- (100) Ge3TeSe2 surface (space group Pca21, no. 29), from the bulk band edges: ML-DFT-HSE06 IP 4.67 eV
- (111) SrNdUSb3O12 surface (space group P1, no. 1), from the bulk band edges: ML-DFT-HSE06 (remark: 4f levels left out) IP 5.95 eV
- RbAuSnSe3 (space group C2/m), (20-1) surface, from the bulk band edges: ML-DFT-HSE06 IP 5.11 eV
- (110) Cs2HgO2 surface (space group I4/mmm, no. 139), from the bulk band edges: ML-DFT-HSE06 IP 4.59 eV
- (11-20) CdInAsS surface (space group R3m, no. 160), from the bulk band edges: ML-DFT-HSE06 IP 5.47 eV
- BaSiGeO5 (space group C2/c), (130) surface, from the bulk band edges: ML-DFT-HSE06 IP 7.58 eV
- (110) KNa10HCl10 surface (space group I-4, no. 82), from the bulk band edges: ML-r2SCAN+rVV10 IP 5.96 eV
- Ca2V2O7 (space group C2/m), (010) surface, from the bulk band edges: ML-DFT-r2SCAN IP 6.06 eV
- (100) AlTiNS2 surface (space group C2/m, no. 12), from the bulk band edges: ML-DFT-HSE06 IP 6.43 eV
- SrFe2O4 (space group P63), (10-11) surface, from the bulk band edges: ML-DFT-r2SCAN IP 5.67 eV
- (001) RbY(CO3)Cl2 surface (space group P-1, no. 2), from the bulk band edges: ML-DFT-r2SCAN IP 6.88 eV
- (100) zirconium oxide surface (space group Pca21, no. 29), from the bulk band edges: ML-DFT-r2SCAN IP 7.77 eV
- (001) V5O6 surface (space group C2/m, no. 12), from the bulk band edges: ML-DFT-r2SCAN IP 3.26 eV
- Gd2MgCrNi16O24 (space group P-1), (010) surface, from the bulk band edges: ML-DFT-HSE06 IP 5.46 eV
- (11-20) BaIn(BO3)F2 surface (space group P63/m, no. 176), from the bulk band edges: ML-DFT-r2SCAN IP 7.45 eV
- Na6Mg4SbOsO12 (space group C2/m), (010) surface, from the bulk band edges: ML-DFT-r2SCAN IP 3.75 eV
- (001) ScAsTe3 surface (space group P21/m, no. 11), from the bulk band edges: ML-r2SCAN+rVV10 IP 5.26 eV
- CsSbS2 (space group C2/c), (110) surface, from the bulk band edges: ML-DFT-HSE06 IP 4.05 eV
- (110) dirubidium molybdate surface (space group I-43m, no. 217), from the bulk band edges: ML-DFT-HSE06 IP 7.77 eV
- HoScO3 (space group P63/mmc), (10-12) surface, from the bulk band edges: ML-DFT-HSE06 (remark: 4f levels left out) IP 7.07 eV
- (10-1) Mo2Se9 surface (space group P-1, no. 2), from the bulk band edges: ML-r2SCAN+rVV10 IP 5.11 eV
- Zn2Ti3O8 (space group P4332), (100) surface, from the bulk band edges: ML-DFT-HSE06 IP 8.14 eV
- (11-20) NaBeSb surface (space group P63mc, no. 186), from the bulk band edges: ML-DFT-r2SCAN IP 3.79 eV
- Cu4Ge(P2S6)2 (space group C2/c), (11-1) surface, from the bulk band edges: ML-DFT-HSE06 IP 6.16 eV